* P63/mmc AuSn(10-11) on Pm-3m K3AuO(110): ML-r²SCAN+rVV10 (remark: this method failed a lab check) interfacial work of separation 0.96 J m⁻²
* Ba2ZrO4(001) on a CuGaO2(01-12) substrate: ML-r²SCAN+rVV10 (remark: this method failed a lab check) interfacial work of separation 0.96 J m⁻²
* Fm-3m KCl(100) on Pmn21 Cu2MgSiSe4(010): ML-r²SCAN+rVV10 (remark: this method failed a lab check) interfacial work of separation 0.27 J m⁻²
* Ar(111) on a trigonal SiO2(10-10) substrate: ML-r²SCAN+rVV10 (remark: this method failed a lab check) interfacial work of separation 0.15 J m⁻²
* MoSi2(001) on a Bi12GeO20(100) substrate: ML-r²SCAN+rVV10 (remark: this method failed a lab check) interfacial work of separation 1.80 J m⁻²
* Hf(0001) on an AlN(10-10) substrate: ML-r²SCAN+rVV10 (remark: this method failed a lab check) interfacial work of separation 3.10 J m⁻²
* cubic ZrO2(111) on a Si2CN4(100) substrate: ML-r²SCAN+rVV10 (remark: this method failed a lab check) interfacial work of separation 1.84 J m⁻²
* Cr3C(010) on a Sb2Se3(100) substrate: ML-r²SCAN+rVV10 (remark: this method failed a lab check) interfacial work of separation 3.27 J m⁻²
* P63/mcm Hf5Si3(10-10) on P4/nmm LaCuOS(102), fit 3: ML-r²SCAN+rVV10 (remark: this method failed a lab check) interfacial work of separation 2.39 J m⁻²
* CaMg2As2(0001) on a Cu(100) substrate: ML-r²SCAN+rVV10 (remark: this method failed a lab check) interfacial work of separation 1.65 J m⁻²
* YPd3(100) on a cubic C(100) substrate: ML-r²SCAN+rVV10 (remark: this method failed a lab check) interfacial work of separation 4.15 J m⁻²
* tetragonal GeO2(100) on a KLaO2(10-14) substrate: ML-r²SCAN+rVV10 (remark: this method failed a lab check) interfacial work of separation 0.50 J m⁻²